Machine-learning estimates, not calculations

ML-estimated HSE gives a C-on-O substitution next to a Cd-on-Al substitution (CO–CdAl) in rhombohedral perovskite LaAlO$_3$ (remark: shallow levels aren't counted) a transition level ε(-2/-3) measured from the VBM of 3.71 eV.
estimated r²SCAN predicts that C migration by the vacancy mechanism in Si3N4 (P63/m) (β-phase, on N's site, paired with a vacancy of N, charge +2) has a migration barrier of 4.08 eV.
surrogate HSE predicts that a Mg-on-Ca substitution next to a Ti-on-Ca substitution (MgCa–TiCa) in cubic CaF$_2$ has a binding energy for Mg$_{\mathrm{Ca}}^{×}$ + Ti$_{\mathrm{Ca}}^{•}$ → (Mg$_{\mathrm{Ca}}$–Ti$_{\mathrm{Ca}}$)$^{•}$ (positive means attraction) of 0.2 eV.
estimated HSE predicts that Mn interstitial migration in polar orthorhombic HfO$_2$ (2+ charge state) has a migration barrier of 2.84 eV.
surrogate HSE gives a P-on-Si substitution next to the K interstitial (P$_{\mathrm{Si}}$–K$_{\mathrm{i}}$) in 4H-SiC a binding energy for p-type limit, E$_F$ = E$_v$ (positive means attraction) of -0.48 eV.
surrogate HSE predicts that a Sn-on-In substitution next to the Be interstitial (Sn$_{\mathrm{In}}$–Be$_{\mathrm{i}}$) in InP (remark: shallow levels aren't counted) has a transition level ε(+3/+1) measured down from the CBM of 0.54 eV.
estimated HSE gives an O vacancy next to the Ni interstitial (V$_{\mathrm{O}}$–Ni$_{\mathrm{i}}$) in MgO a binding energy for n-type limit, E$_F$ = E$_c$ (positive means attraction) of 1.02 eV.
estimated HSE predicts that a W-on-Ga substitution next to the H interstitial (W$_{\mathrm{Ga}}$–H$_{\mathrm{i}}$) in GaAs has a binding energy for W$_{\mathrm{Ga}}^{×}$ + H$_{\mathrm{i}}^{•}$ → (W$_{\mathrm{Ga}}$–H$_{\mathrm{i}}$)$^{•}$ (positive means attraction) of 1.11 eV.
ML-predicted HSE gives Li on Si's site next to interstitial Be in α-quartz SiO2 (P3221) a binding energy for Li$_{\mathrm{Si}}$′′ + Be$_{\mathrm{i}}^{••}$ → (Li$_{\mathrm{Si}}$–Be$_{\mathrm{i}}$)$^{×}$ (positive means attraction) of 4.71 eV.
estimated HSE predicts that Fe on Al's site next to Ge on Al's site in wurtzite AlN (P63mc) has a binding energy for neutral pair from neutral constituents (positive means attraction) of 2.46 eV.
ML-HSE gives a Zn-on-Ti substitution next to the Li interstitial (Zn$_{\mathrm{Ti}}$–Li$_{\mathrm{i}}$) in tetragonal SrTiO$_3$ (I4/mcm) (remark: shallow levels aren't counted) a transition level ε(+1/-1) measured from the VBM of 0.74 eV.
ML-predicted HSE gives a Be-on-Al substitution next to an Y-on-Al substitution (BeAl–YAl) in corundum (Al$_2$O$_3$) (remark: shallow levels aren't counted) a transition level ε(+2/+1) measured from the VBM of 0.33 eV.